Surrogate-model predictions

Co$_2$B (110) on Li (110) | ML-r2SCAN+rVV10 | work of interfacial separation 2.63 J m⁻²
Ca (110) on ZnAs (010) | ML-r2SCAN+rVV10 (remark: this method failed a lab check: work of separation) | work of interfacial separation 2.45 J m⁻²
ScSb (100) on SnO$_2$ (110) | ML-r2SCAN+rVV10 (remark: this method failed a lab check: work of separation) | work of interfacial separation 1.13 J m⁻²
MgPd (111) on PdCu$_3$ (111) | ML-r2SCAN+rVV10 | work of interfacial separation 2.91 J m⁻²
HfSi$_2$ (001) on PtSi (011) | ML-r2SCAN+rVV10 | work of interfacial separation 2.22 J m⁻²
BaF$_2$ (110) on AlInAs$_2$ (112) [zincblende (110)] | ML-r2SCAN+rVV10 | work of interfacial separation 0.89 J m⁻²
Zr$_2$Si (101) on ScTe (10-10) | ML-r2SCAN+rVV10 | work of interfacial separation 1.12 J m⁻²
Cu$_2$CdGeTe$_4$ (001) on Ca$_4$P$_2$O (001) | ML-r2SCAN+rVV10 | work of interfacial separation 0.88 J m⁻²